Formula, Space group, Case, Theory, Result
NaCa2RhO4, No. 65, -, ML-r2SCAN shifted to the HSE06 gap, estimated onset above band gap 0.489 eV
MgLaAlTe4, No. 82, -, ML-r2SCAN+rVV10 and PBEsol+U, largest shear thickness coupling k2 4.1 %
ZrCuIn6, No. 123, -, ML-r²SCAN, interband ε2 (5 eV) 5.10
MoTe2F, Cm, -, ML-r2SCAN+rVV10, rms Fermi velocity 4.42 ×10⁵ m/s
Ca5Nb4O15, P-3c1, at 300 K, ML-r²SCAN, lattice thermal conductivity 2.52 W/(m K)
LiLaSeS9, No. 166, -, ML-r2SCAN and r2SCAN+rVV10, ionic permittivity 4.39
Ca2La6Zn4GaGe9, No. 64, -, ML-r²SCAN, interband ε2 (5 eV) 8.36
SrAg2Al6, No. 123, -, ML-r²SCAN, density 4.45 g/cm³
Y3ZrSi4Mo8C4, No. 8, -, ML-r²SCAN, net moment 0.000 μB/atom
CaPdBrAl5, Imm2, -, ML-r²SCAN, elastic constant (C44) 28.8 GPa
Ac3In2GaF18, No. 1, -, ML-r2SCAN shifted to the HSE06 gap, refractive index at 589 nm 1.52
La3Pd3In4, No. 220, -, ML-r2SCAN+rVV10, reflectance (633 nm) 55.0 %